To the reader: each result here is what a machine-learned model estimates the named functional would give, not a calculation or measurement. Some random noise has been added.

The table lists the ML-estimated DFT-HSE06 interstitial trapping energy for one hydrogen atom in an interstitial position held at a vacancy with three N on neighbouring lattice sites in diamond cubic silicon (remark: all defects neutral) as 2.83 eV.
The predicted binding energy (positive if they attract) (between neutral defects) for a B–Au defect pair (Bᵢ–Au_Si) in zinc-blende SiGe (F4̄3m, an ordered alloy), using ML-estimated DFT-HSE06, is about 1.7 eV.
For a system consisting of the sodium interstitial attached to the dopant-decorated vacancy Be2V in Ge, the ML-estimated DFT-HSE06 capture energy (drop in energy on adding one neutral interstitial to the neutral cluster) is about 2.6 eV.
In ML-estimated DFT-HSE06, the total binding energy associated with a dopant-vacancy complex of composition S2N2V in diamond cubic silicon (Fd-3m, No. 227) (remark: all defects neutral) is 10.6 eV.
